* Am2 O6 Pu1 (P-3m1): ML-r²SCAN+U dip reflectance 10.3 %
* Ir1 Mg1 Ru1 V1 (F-43m): ML-r²SCAN dip reflectance 60.1 %